Estimates, from a fitted model

compound | ML-estimated band-gap energy [electron volts]
YbVBiPO8 2.89
AlP0.93N0.07 2.22
Cs<sub>0.2</sub>K<sub>0.8</sub>In<sub>3</sub> 0.40
Bi<sub>0.19</sub>Lu<sub>0.81</sub>O<sub>4</sub>V 3.10
Y<sub>0.95</sub>Sc<sub>0.05</sub>N 1.72
LiLaGeS<sub>4</sub> 3.18
K<sub>1.4</sub>Na<sub>0.6</sub>Cu<sub>2</sub>Se<sub>3</sub>O<sub>12</sub> 2.67
RePS 1.43
Gd2ZnS5 2.51
GaNb<sub>2.8</sub>Ta<sub>1.2</sub>Se<sub>8</sub> 0.04
In<sub>0.6</sub>Sb<sub>0.4</sub>I<sub>3</sub> 2.15
Sr<sub>2</sub>Gd<sub>2</sub>Si<sub>4</sub>O<sub>13</sub> 6.60
Ce2SnTe5 0.40
Ag2AlGaS4 3.00
Tl<sub>3.6</sub>K<sub>0.4</sub>SnS<sub>3</sub> 1.46
Gd<sub>2</sub>GeSb<sub>2</sub>S<sub>2</sub>I<sub>4</sub> 1.30